Estimates, from a fitted model

Each compound, then its ML-estimated compression modulus [GPa]
Sm4Fe2MoO12 is 169
IrIO5 is 47.1
In0.04Al0.76Co6.32W0.88 is 208
PrCo1.8Sb0.03As1.97 is 81
Rh3Ni2Ce7 is 52
Mn0.92Ni0.08Se (F-43m) is 51
SnMnRuCu is 138
Na3AlNiPO7 is 76
HN3 is 9.3
Cr2ErLa2SbAs6 is 87
Pd10Co3O9 is 176
ruthenium dibromide is 23.0
Cu6Nb2Ca3K5F33 is 41.8
Na3Co4F14 is 50
cadmium hexafluorozirconate is 21.6
In6O is 40.1